Surrogate-model predictions

{"formula": "diamond cubic Si", "sg": "Fd-3m", "case": "Re on Si's site next to interstitial vanadium (V, which isn't a vacancy)", "xc": "ML-predicted HSE06", "binding energy for Re_Si[+1] + vanadium_i[+1] → (Re_Si-vanadium_i)[+2] (> 0 is attractive) [eV]": 0.49}